At the ML-r2SCAN+rVV10 level, MnZrSe3 (P321, no. 150) (at 300 K) shows an isotopically pure lattice thermal conductivity of 1.55 W/(m·K).
At the ML-DFT-r2SCAN level, KAlSi7P2 (P2_1/m, no. 11) (temperature: 300) shows an isotopically pure average lattice thermal conductivity at 300 K (r2SCAN, BTE) of 10.7 W/(m·K).
At the ML-DFT-r2SCAN level, IrSb2 (P2_1/c, no. 14) (at 300 K) shows an isotopically pure lattice thermal conductivity of 18.9 W/(m·K).
According to ML-r2SCAN+rVV10, AuIn32As7P24 (Cmm2, no. 35) (temperature: 300) has an isotopically pure average lattice thermal conductivity at 300 K (r2SCAN, BTE) of 4.9 W/(m·K).
According to ML-r2SCAN+U, YCrO4F (P2_1/c, no. 14) (at 300 K) has an isotopically pure lattice thermal conductivity of 2.41 W/(m·K).
At the ML-r2SCAN+rVV10 level, In3GeRh3S11 (P2, no. 3) (at 300 K) shows an isotopically pure lattice thermal conductivity of 6.4 W/(m·K).
According to ML-DFT-r2SCAN, OsGe (P2_13, no. 198) has an isotopically pure average lattice thermal conductivity at 300 K (r2SCAN, BTE) of 8.5 W/(m·K).
According to ML-r2SCAN+rVV10, Li3CeInP7 (P2_1, no. 4) (at 300 K) has an isotopically pure lattice thermal conductivity of 2.21 W/(m·K).
At the ML-DFT-r2SCAN level, Sr2SnO2Se2 (C2/m, no. 12) (at 300 K) shows an isotopically pure lattice thermal conductivity of 3.3 W/(m·K).
At the ML-r2SCAN+U level, Cr2HfF8 (P-1, no. 2) (at 300 K) shows an isotopically pure lattice thermal conductivity of 1.82 W/(m·K).
According to ML-r2SCAN+rVV10, Cs2AgBi (Cmcm, no. 63) (temperature: 300) has an isotopically pure average lattice thermal conductivity at 300 K (r2SCAN, BTE) of 0.51 W/(m·K).
According to ML-r2SCAN+rVV10, In2TeSe4 (I4mm, no. 107) (at 300 K) has an isotopically pure lattice thermal conductivity of 1.92 W/(m·K).
At the ML-r2SCAN+rVV10 level, Na4EuSc4Ge4S14 (C2, no. 5) (at 300 K) shows an isotopically pure lattice thermal conductivity of 1.25 W/(m·K).
According to ML-r2SCAN+rVV10, Al3Ir5Se6O6 (C2/c) (temperature: 300) has an isotopically pure average lattice thermal conductivity at 300 K (r2SCAN, BTE) of 16.6 W/(m·K).
According to ML-r2SCAN+rVV10, Cs2ICl5 (P2_1/m, no. 11) (temperature: 300) has an isotopically pure average lattice thermal conductivity at 300 K (r2SCAN, BTE) of 0.44 W/(m·K).
At the ML-r2SCAN+rVV10 level, AlTlZn12Se11S3 (P2_1, no. 4) shows an isotopically pure average lattice thermal conductivity at 300 K (r2SCAN, BTE) of 1.90 W/(m·K).